Estimates, from a fitted model

Columns: ML-estimated formation energy [eV/atom]; ML-estimated heat conductivity [W/(m K)]; ML-estimated atomic volume [Å^3]; ML-estimated compression modulus [gigapascals]; ML-estimated shear modulus [GPa]
Li14Mn2O9 is -2.06 5.4 9.09 90 58
Ta2MoO7 is -2.71 3.86 12.16 180 89
nickel sesquioxide (Ni2O3) is -1.02 9.4 9.26 180 74
Zn13Au41 is -0.13 54 16.30 140 26.9
AgEuTe2 is -1.07 0.97 29.3 40 18.4
Ho2As5 is -0.89 6.5 21.3 74 42.2
Te4P3 is 0.03 1.59 28.1 23 14.0
CrMo2 is 0.03 99 14.36 230 117